Machine-learning estimates, not calculations

Within estimated r2SCAN meta-GGA, N hopping between interstitial positions in 3C-silicon carbide (+3 charge state) is found to have a migration barrier of 2.47 eV.

Within ML-HSE06 hybrid DFT, Ti on Al's site next to interstitial Cu in theta-Al2O3 (C2/m) (remark: shallow levels aren't counted) is found to have an E(+1/0) - E_VBM of 4.76 eV.

Within ML-estimated HSE06 hybrid DFT, a K(i)-Ti(Ga) pair in monoclinic gallium(III) oxide is found to have an E_bind (energy released on pairing) for (Ti(Ga)–K(i))^{•} formed from Ti(Ga)^{×} + K(i)^{•} of 0.07 eV.

Within ML-estimated HSE06 hybrid DFT, Mn on In's site next to a vacancy of O in InGaZnO4 (P2/m) (an ordered alloy) (remark: shallow levels aren't counted) is found to have an E(+3/+2) - E_VBM of 0.2 eV.

Within surrogate HSE06 hybrid DFT, a N(i)-Zr(Sc) pair in cubic scandia (remark: shallow levels aren't counted) is found to have an E(+4/+3) - E_VBM of 0.51 eV.

A Cl(i)-Si(Ga) pair in wurtzite gallium(III) nitride (#186) was studied in ML-HSE06 hybrid DFT, where its E_bind (energy released on pairing) for (Si(Ga)–Cl(i))^{×} formed from Si(Ga)^{•} + Cl(i)′ equals 0.64 eV.

Within surrogate HSE06 hybrid DFT, a H(i)-La(Sn) pair in α-stannous oxide (#129) (remark: shallow levels aren't counted) is found to have an E(+2/0) - E_VBM of 0.12 eV.

Se hopping between interstitial positions in zinc-blende ZnS (+2 charge state) was studied in ML-predicted r2SCAN meta-GGA, where its migration barrier equals 0.94 eV.

A N(S)-Ba(W) pair in 2H-tungsten disulphide was studied in ML-predicted HSE06 hybrid DFT (remark: shallow levels aren't counted), where its E(−2/−3) - E_VBM equals 1.47 eV.

A H(i)-Be(i) pair in diamond-cubic germanium was studied in ML-predicted HSE06 hybrid DFT, where its E_bind (energy released on pairing) for neutral defects equals 1.67 eV.

Within ML-estimated HSE06 hybrid DFT, a Si(O)-Cl(O) pair in cuprite copper(I) oxide (remark: shallow levels aren't counted) is found to have an E(+1/−1) - E_VBM of 1.3 eV.

La hopping between interstitial positions in zinc-blende ZnTe (+3 charge state) was studied in ML-r2SCAN meta-GGA, where its migration barrier equals 1.25 eV.